Estimates for ideal, clean interfaces

* interface between cadmium(0001) and Zr-terminated strontium zirconate (101): surrogate r²SCAN+rVV10 (remark: this method failed a lab check: a work of adhesion's change between two substrates) work of separation W_sep 0.6 J m-2
* yttrium tantalate (010)/scandium aluminate (001) stack: surrogate r²SCAN+rVV10 work of separation W_sep 1.6 J m-2